Ca3W2CO11 [P31c] by ML-r2SCAN+U → static εr 10.5
Li2Hg3Al2S2Cl6 [P-1] by ML-HSEsol → static εr 8.1
Sn3Mn2O9 [C2/c] by ML-r2SCAN+U and HSE06 → static εr 14.0
Sc2Sn2O7 [I222] by ML-DFT-HSE06 → static εr 21.8
AlGeTe3 [P-31m] by ML-r2SCAN+rVV10 → static εr 14.2
Ba3AgAsO6 [R-3c] by ML-DFT-r2SCAN → static εr 16.1
CrBr2Cl [P3112] by ML-r2SCAN+U+rVV10 and HSE06 → static εr 5.62
Sr2YInS5 [Cmc21] by ML-r2SCANh → static εr 14.0
HoMo2SbO9 [C2/c] by ML-DFT-r2SCAN → static εr 10.4
Sr2HgO2Br2 [C2/m] by ML-HSEsol → static εr 9.4
Ca2PdV2O8 [P-1] by ML-DFT-r2SCAN → static εr 10.5
Y2WO6 [C2/c] by ML-r2SCAN+U+rVV10 → static εr 17.7
AlTi2V2O8 [P1] by ML-r2SCAN+U, with PBEsol+U's ε∞ → static εr 22.4
AmOBr [P4/nmm] by ML-PBEsol+U → static εr 15.8
Na2TaNbO4 [P-3m1] by ML-DFT-r2SCAN → static εr 11.1
Y12Ti8GeO36 [I23] by ML-r2SCANh → static εr 26.8
BaLaAgTe3 [Cmcm] by ML-r2SCAN and r2SCAN+rVV10 → static εr 15.0
MgZn2NiF8 [I41/a] by ML-DFT-r2SCAN → static εr 7.9
MgGeF6 [R-3] by ML-DFT-r2SCAN → static εr 4.64
LiTi2N3 [Cmcm] by ML-r2SCAN and HSE06 → static εr 31.3
Ba3Cr2O8 [P212121] by ML-r2SCAN+U, with HSE06's ε∞ → static εr 15.9
ErRhAuBrN4 [Iba2] by ML-DFT-r2SCAN → static εr 14.3
SrPd2Cl6 [P-31m] by ML-r2SCAN+U and HSE06 → static εr 6.6
W2MoSe6 [P3m1] by ML-r2SCAN and r2SCAN+rVV10 → static εr 11.9